Crystal  Space group  System  Theory  Remark  Result
zinc aluminum sulfide ZnAl₂S₄  P2₁  (100) facet  ML-r2SCAN+rVV10  -  E_surf 0.60 J/m^2
sodium tantalum nitride Na₈Ta₉N₁₈  C2/m  -  ML-DFT (PBEsol)  -  estimated band-gap energy 0.00 eV
amorphous Y63Fe37 oxynitride with 8% N  -  -  ML-r2SCAN+rVV10  a learned potential made the glass  material density 5.16 g/cm³
amorphous HfO₂-ZrO₂-Nb₂O₅ (molar ratio 71:21.5:7.5)  -  -  ML-r2SCAN+rVV10  a learned potential made the glass  energy of formation from the elements -3.59 eV atom⁻¹
cubic ZrN(100)/α-Ti₃AlC₂(0001)  -  -  ML-r2SCAN+rVV10  this method failed a lab check  ideal work of separation 2.79 J/m^2
tin indium sulfide SnIn₄S₇  Pmn2₁  -  ML-r2SCAN meta-GGA  -  ε_∞ 5.51
InGaSb (18.75% In)/ZnSeTe (93.75% Te) heterostructure on AlAs₀.₅Sb₀.₅(001)  -  -  ML-HSE06 + SOC  this method failed a lab check  VBM of In₀.₁₈₇₅Ga₀.₈₁₂₅Sb relative to ZnSe₀.₀₆₂₅Te₀.₉₃₇₅ 0.92 eV
K1 O3 Sb1  C2/m  -  ML-HSE06 hybrid DFT  -  estimated band-gap energy 4.20 eV
interface between Pt₃Sn and BAs(001)  -  -  ML-r2SCAN meta-GGA  -  interfacial energy 0.35 J/m^2
Ag3 Hg1 Sn1 Te8 Y3  Pm  neutral silver vacancy (V_{Ag}), silver chemical potential at its upper limit  ML-r2SCAN+rVV10  -  defect formation enthalpy ΔH_f 0.25 eV
bilayer TaTcTe₄  -  -  ML-r2SCAN+rVV10  this method failed a lab check  W_sep 0.346 J/m^2
SrHf₀.₂₅Ge₀.₇₅O₃/YScO₃ heterostructure on AgNb₀.₇₅Sb₀.₂₅O₃(001)  -  -  an ML model of a dielectric-dependent hybrid + SOC  this method failed a lab check  VBM of SrHf₀.₂₅Ge₀.₇₅O₃ relative to YScO₃ -0.09 eV
hexagonal Ta₄AlC₃(0001)/trigonal Si₃N₄(101̄0) contact  -  -  ML-r2SCAN+rVV10 with HSE06 band edges  this method failed a lab check  barrier height Φ_Bn 3.74 eV
interface between Gd₃Si₅ and c-BN(001)  -  -  ML-r2SCAN with HSE06 band edges  this method failed a lab check; 4f levels left out  barrier height Φ_Bn 3.37 eV
strontium gallium tantalum oxide SrGaTaO₅  C2/c  gallium-site magnesium (Mg_{Ga})  ML-r2SCAN with HSE06 band edges  further charges may be stable  charge-state transition level (0/−1) referenced to the VBM 1.14 eV
ytterbium iron silicide YbFe₂Si₂  I4/mmm  Fe–Yb antisite pair, charge: 0  ML-r2SCAN meta-GGA  -  close anti-site pair energy 4.11 eV
CH₁₀Cl₃MnNO₂  P2₁/c  -  ML-r2SCAN+U+rVV10  -  CBM effective mass 0.79 m_0
cubic NaCl(100)/orthorhombic ScAlN₂(010) [wurtzite (10-10)]  -  -  ML-r2SCAN+rVV10  this method failed a lab check  ideal work of separation 0.80 J/m^2
Y₄Ru₃In intermetallic  P4/mmm  -  ML-r2SCAN meta-GGA  -  intraband plasma frequency 4.55 eV
Sr2PdO3  C2/c  (11-1) surface, from the bulk band edges  ML-r2SCAN meta-GGA  -  ionization energy 2.83 eV
orthorhombic GeSe(100)/orthorhombic PbZrO₃(001) heterostructure  -  -  ML-r2SCAN+rVV10 with HSE06 band edges  -  VBM of GeSe relative to PbZrO₃ 2.03 eV
Cu1 In2 La3 Mn3 Se9  P2/m  -  ML-r2SCAN+rVV10  -  hole eff. mass 0.80 m_0
Rb2AcReN4  P1  -  ML-r2SCAN meta-GGA  without LO-TO splitting  highest phonon wavenumber at q = 0 (without LO–TO splitting) 970 cm^-1
interface between RuGa and ZnS(001)  -  -  ML-r2SCAN with HSE06 band edges  this method failed a lab check  barrier height Φ_Bn 1.44 eV